# Values estimated by a neural network for materials that may not exist

1. In$_{2}$Al$_{3}$AgLa$_{3}$ in P$\bar{6}$2m, #189: ML-r²SCAN elastic constant (C11) 84 GPa